Surrogate-model predictions

bulk 2H-MoS2, Ca atom occupying a Mo site paired with Lu substituting for Mo by ML-estimated HSE06 -> complex binding energy, Ca_Mo(0) + Lu_Mo(-1) + h⁺ → Ca_Mo–Lu_Mo(0) 0.83 eV
wurtzite GaN, Li occupying one Ga site next to one Cu atom in an interstitial position by estimated HSE06 -> fixed-charge binding energy for Li_Ga(-2) + Cu_i(+1) → Li_Ga–Cu_i(-1) 2.32 eV